These calculated values have been blurred a little, so none is exact.

Our approximate r²SCAN (VASP, relaxed) estimate of the ΔΦ_Bn for tin incorporated on the silicon site surrounded by 3 Ti, 2 Ge and 1 Si (plane 1, site 1) in sample 3 of Si₀.₅Ge₀.₅ contacted with amorphous Ti₀.₆₂(Si,Ge)0.38 is -0.04 eV.
Going by approximate r²SCAN, the energy to move the impurity from the main interface site to the N site in the fourth atomic layer of GaN for Se in place of N at the interface of AlN on GaN(0001) (2.85×10¹⁴ per cm²) should be about 0.04 eV.
Turning to the Ge–Ge complex (Ge_Si–Ge_Si) in c-silicon, the approximate HSE association energy (neutral pair from neutral constituents, > 0 is attractive) amounts to 0.09 eV.
Using approximate r²SCAN, we find that the metastable (-/2-) level relative to the valence band maximum for the Mg–La complex (Mg_Zr–La_Zr) in monoclinic zirconia (P2₁/c) (remark: the host may rearrange around La_Zr–Mg_Zr(-1)) is 1.54 eV.
Approximate r²SCAN predicts the E_m (along [1 0 0] and possibly other directions) for vacancy-mediated Cl diffusion on the S sublattice in bulk 2H-tungsten disulfide (P6₃/mmc, 1+ charge state) (remark: At the highest saddle the closed shell isn't the lowest electronic state) to be about 3.7 eV.
In this work, the dopant energy at the interface relative to that in bulk Al₀.₂₅Ga₀.₇₅N for Cd_Al or Cd_Ga at the Al₀.₂₅Ga₀.₇₅N/GaN(0001) interface (2.85×10¹⁴ cm⁻²) at the approximate HSE level is about -0.1 eV.
Note on R3c LiNbO3(11-20) on P21/m ZrSe3(001): CBO (LiNbO₃ relative to ZrSe₃) with approximate r²SCAN+rVV10 with HSE06 band edges is 1.90 eV.
If approximate r²SCAN is used for migration of the Ca interstitial in zinc-blende ZnTe (F4̄3m, 2+ charge state), the resulting migration barrier for 3D percolation is 0.99 eV.
Based on approximate PBE0, the association energy (S_O•••• + Ta_Hf• → (S_O–Ta_Hf)•••••, > 0 is attractive) for S on O's site next to Ta on Hf's site in monoclinic HfO2 (P21/c) (remark: S_O–Ta_Hf(+5) may not be converged; the host may rearrange around S_O–Ta_Hf(+5); a level of S_O–Ta_Hf may be missing) is estimated at -0.47 eV.
With the approximate HSE functional, the association energy (N_O′ + V_O•• → (N_O–V_O)•, > 0 is attractive) for N on O's site next to a vacancy of O in rhombohedral LaAlO3 (R-3c) works out to 0.69 eV.
With approximate HSE, the E(impurity in Ge) − E(impurity in Si) for substitutional Pb on Ge or Si sites at the Ge/Si(001) interface (1.69×10¹⁴ cm⁻²) is 0.0 eV.
The metastable (0/-) level relative to the valence band maximum that approximate r²SCAN assigns to C on N's site next to Si on N's site in β-Si3N4 (P63/m) is about 4.7 eV.
Next is Sn for Ge in the film (site 5, with 3 Ti and 2 Si as neighbours) at a contact of amorphous Ti0.33(Si,Ge)0.67 on Si0.5Ge0.5, sample 3, where approximate r²SCAN (VASP, relaxed) puts the ΔΦ_Bn at -0.19 eV.
If approximate r²SCAN is used for vacancy-mediated vanadium diffusion on the Pt sublattice in fcc platinum (Fm3̄m) (remark: In r2SCAN the guest polarises the host, so that the supercell has 14 Bohr magnetons at the lowest form, and 4 at the saddle), the resulting solute-vacancy binding energy (positive = attractive) is 0.1 eV.
At the approximate HSE level, the association energy (neutral pair from neutral constituents, > 0 is attractive) for the Sn–F complex (Sn_Si–F_O) in alpha-quartz silica (remark: the host may rearrange around F_O(0)) is about 2.27 eV.
If you need the association energy (neutral pair from neutral constituents, > 0 is attractive) for the Ca–Ca complex (Ca_Ga–Ca_Ga) in wurtzite gallium nitride (P6₃mc), approximate HSE gives about 0.43 eV.
The approximate HSE06 + spin-orbit coupling data give the VBO (Zn₀.₁₈₇₅Cd₀.₈₁₂₅Te relative to CdTe) for a Cd₀.₈₁₂₅Zn₀.₁₈₇₅Te/CdTe heterostructure grown on CdTe(001) as about 0.0 eV.
